Rough figures, taken from calculations and perturbed at random

| crystal | space group | system | method | remark | result |
|---|---|---|---|---|---|
| MoS2 | P63/mmc | migration of interstitial iron, bulk 2H, charge +1, unpaired electrons: 3 | approximate r2SCAN | - | kinetic barrier to long-range diffusion (within the (0 0 1) plane) 0.44 eV |
| rhombohedral LiTaO3 | - | Zn in interstitial configuration [+2] | approximate r2SCAN | - | long-range migration barrier (within the (0 0 1) plane) 1.94 eV |
| Ti | P63/mmc | vacancy-mediated cobalt diffusion, hcp, on Ti's site, paired with a vacancy of Ti | approximate r2SCAN | The search reached its limit of time before it had tried every likely hop, so a lower path is likelier than usual | kinetic barrier to long-range diffusion (in all three dimensions) 1 eV |
| SiO2 | P3221 | +2 state of Ca_int, α-quartz | approximate HSE06 | - | migration enthalpy (along [0 0 1]) 0.39 eV |